A fitted model's guesses for real and hypothetical materials (not simulated directly):

Compound & Space group & System & Functional & Remark & Result \\
\hline
AlOBr & #29 & - & ML-r²SCAN+rVV10 & - & effective mass of a hole (m*$_{h}$) 1.98 m_e \\
Nb2Ga3Tc3Ag2 & R-3 & (10-11) surface & ML-DFT-r2SCAN & - & E$_{vac}$ − E$_{F}$ 4.39 eV \\
orthorhombic Sb$_{2}$Se$_{3}$(101)/tetragonal CdZnTe$_{2}$(100) [zincblende (110)] junction & - & - & ML-r²SCAN+rVV10 & this method failed a lab check & work of separation W$_{sep}$ 0.24 J m⁻² \\
tetragonal BiOF(001)/cubic CaTe(100) & - & - & ML-r²SCAN+rVV10 with HSE06 band edges & - & E$_{v}$(BiOF) - E$_{v}$(CaTe) -3.54 eV \\
Mg2IrTcO6 & R3 & - & ML-DFT-r2SCAN & - & estimated band-gap energy 0.35 eV \\
FeAsO$_{4}$ & #109 & $\mathrm{Ag_{i}}$ & an ML model of the study of a defect (r²SCAN, against HSE06's band edges, with one trapped carrier's self-interaction removed) & further charges may be stable & ΔH$_{f}$ of the defect at E$_{F}$ = E$_{VBM}$ + E$_{g}$/2 in its most favorable growth limit 4.35 eV \\
β-Al0.75In0.5Ga0.75O3/β-Al0.75Ga1.25O3 on β-Al0.75Ga1.25O3(001) & - & - & an ML model of a dielectric-dependent hybrid + spin-orbit coupling & this method failed a lab check & E$_{v}$(β-Al$_{0.75}$In$_{0.5}$Ga$_{0.75}$O$_{3}$) - E$_{v}$(β-Al$_{0.75}$Ga$_{1.25}$O$_{3}$) 0.27 eV \\
HfSn3O8 & P2/m & - & ML-DFT-r2SCAN & - & B$_{0}$ 209 GPa \\
P63/mmc K3Sb(10-10) on P-3m1 CaMg2N2(0001) & - & - & ML-r²SCAN+rVV10 with HSE06 band edges & - & E$_{v}$(K$_{3}$Sb) - E$_{v}$(CaMg$_{2}$N$_{2}$) 0.60 eV \\
Zr$_{2}$VIr$_{3}$ & #65 & - & ML-DFT-r2SCAN & - & rigidity modulus 87 GPa \\
NaSi$_{3}$As$_{3}$ & #176 & (0001) surface plane, from the bulk band edges & ML-DFT-HSE06 & - & IP 4.18 eV \\
cubic Si(111)/tetragonal BaSrTi$_{2}$O$_{6}$(110) [perovskite (100)] & - & - & ML-r²SCAN+rVV10 with HSE06 band edges & - & E$_{v}$(Si) - E$_{v}$(BaSrTi$_{2}$O$_{6}$) 2.63 eV \\